Machine-learning estimates, not calculations

Formula & Case & Functional & Binding energy (positive if they attract) (Lu_Hf(-1) + N_O(0) → Lu_Hf–N_O(-1)) [eV] \\
\hline
ferroelectric orthorhombic HfO2 & N at a site normally held by O adjacent to the Lu_Hf substitutional defect & ML-estimated HSE06 & -0.11 \\